Surrogate-model predictions for real and hypothetical materials (not calculations).

We ran ML-r2SCAN with hybrid band edges on the a-Ti$_{0.7}$Si$_{0.3}$O$_2$/4H-SiC insulator-semiconductor interface (remark: a learned potential made the glass; this method failed a lab check) and found that its conduction-band offset ΔE$_c$ (Ti$_{0.7}$Si$_{0.3}$O$_2$ minus 4H-SiC) is 0.2 eV.

We ran ML-DD-RSH-CAM on interstitial H (H$_\text{i}$) in PbTiO$_3$ in No. 99 (remark: further charges may be stable) and found that its (0/−) defect level above the top of the valence band is 3.4 eV.